Within ML-r2SCAN meta-GGA, Ca2AgIn8 (P4/mmm, tetragonal) is found to have an ε1 at 633 nm of -24.7.